# Neural-network predictions for known or invented materials

With ML-r2SCAN, we obtain for Sr₄₃Zr₁₆B₄₁ glass (remark: a learned potential made the glass) a density of 3.45 g/cm³.
Calculations on the (110) facet of ThW (P4₂/mmc, #131) with ML-r2SCAN yield a surface energy of 1.39 J/m2.